Estimated by a model fitted to DFT

estimated r2SCAN+rVV10 run on Fm-3m Rh(100) on P-4m2 Si3Ge(110) [diamond structure (100)] (remark: this method failed a lab check: work of separation) finished: work of separation = 5.04 J/m²
estimated r2SCAN+rVV10 run on P63/mmc Be(0001) on Pm-3m CoGa(110) finished: work of separation = 3.53 J/m²
estimated r2SCAN+rVV10 run on tetragonal TaTe4(100)/monoclinic Pt3Si(11-1) interface finished: work of separation = 1.3 J/m²
estimated r2SCAN+rVV10 run on TiO2(101) (rutile structure)–Ta(110) interface (remark: this method failed a lab check: a work of adhesion's change between two substrates) finished: work of separation = 2.84 J/m²
estimated r2SCAN+rVV10 run on cubic Na2S(111)/B3 BeTe(110) interface finished: work of separation = 0.25 J/m²
estimated r2SCAN+rVV10 run on CrSi2-type TaGe2(0001)/scheelite HfGeO4(103) interface (remark: this method failed a lab check: work of separation) finished: work of separation = 1.83 J/m²
estimated r2SCAN+rVV10 run on hexagonal Zr(10-10)/cubic Ti2C(100) interface finished: work of separation = 3.19 J/m²
estimated r2SCAN+rVV10 run on rhombohedral MgTiO3(01-12)/cubic LaN(100) interface finished: work of separation = 2.7 J/m²